Neural-network predictions for possibly hypothetical materials

[ML-r2SCAN] Ag2Y2TiS6 in P-1: F_vib(200 K) = 8.2 meV atom⁻¹
[ML-r2SCAN] CuKCo2O4 in P-6m2: F_vib(200 K) = 64.0 meV atom⁻¹
[ML-r2SCAN] Cd2CO4 in Pnma: F_vib(200 K) = 68.7 meV atom⁻¹
[ML-r2SCAN] SrB2S4 in P21/c: F_vib(200 K) = 51.0 meV atom⁻¹